Estimates for ideal, clean interfaces

Q: What does ML-r2SCAN+rVV10 give for rhombohedral CsGeI3 (11-20)/cubic ZrO2 (110)?
A: The work of separation is 0.49 J/m².

Task: estimate the ML-r2SCAN+rVV10 result for CuZn (110) in contact with anatase-structured TiO2 (001) (remark: this method failed a lab check: a work of adhesion's change between two substrates).
Answer: work of separation 0.83 J/m²

Q: What does ML-r2SCAN+rVV10 give for fcc Au (110)/spinel ZnRh2O4 (110) (remark: this method failed a lab check: work of separation)?
A: The work of separation is 1.93 J/m².

Task: estimate the ML-r2SCAN+rVV10 result for body-centered tetragonal In (110)/trigonal Er2O2Se (01-11) (remark: this method failed a lab check: work of separation).
Answer: work of separation 0.64 J/m²